Properties predicted by machine learning for real and hypothetical materials (not first-principles results)

ML-r2SCAN+rVV10 gives monoclinic Rb2In3Ga3Se6 (11-1) in #13 an ionization potential of 4.1 eV.
ML-r²SCAN gives orthorhombic Hf3Tl2Ge21O49 (011) in #42 an ionization potential of 6.8 eV.
ML-r²SCAN predicts that monoclinic Ce(OH)2Cl (210) in #11 has an ionization potential of 3.8 eV.
ML-r2SCAN+rVV10 gives orthorhombic Li5InO4 (011) in #59 an ionization potential of 4.9 eV.
ML-r2SCAN+U gives tetragonal Tl3MoO4 (001) in #121 an ionization potential of 4.3 eV.
ML-r²SCAN predicts that the (101) surface of Cs2AgVS4 in Fddd has an ionization potential of 4.2 eV.
ML-r2SCAN+rVV10 gives rhombohedral Na2Mg2S3 (0001) in #166 an ionization potential of 3.1 eV.
ML-r2SCAN+rVV10 gives hexagonal LaNHCl (10-10) in #186 an ionization potential of 5.2 eV.